ML-r2SCAN, from the Fermi surface gives Sc4SiS2 [No. 166] a ⟨ωp⟩ of 2.6 eV.
ML-r2SCAN+rVV10 predicts that Mn2Sc (310) [No. 214] has a work function φ of 3.5 eV.
ML-r2SCAN+rVV10 predicts that the Li2O (111)–Ni (111) interface (remark: this method failed a lab check) has an ideal work of separation (W_sep) of 0.7 J m-2.
ML-r²SCAN gives Sc2CoNi [No. 123] a formation energy from the elements of -0.4 eV/atom.
ML-HSE06 + spin-orbit coupling gives the In0.5Al0.5As/InP interface, coherently strained to (001)-oriented In0.25Al0.75Sb (remark: this method failed a lab check) an electron barrier from In0.5Al0.5As into InP of -0.1 eV.
ML-r²SCAN gives LaTiPt2Sn2 [No. 164] an estimated bandgap of 0.0 eV.
ML-r²SCAN predicts that CdTe (001) covered by ScAu has an interfacial energy of 0.0 J m-2.
ML-HSE gives C on O's site in Ag2WO4 [Fddd] (remark: further charges may be stable) an E(0/-) - E_VBM of 1.7 eV.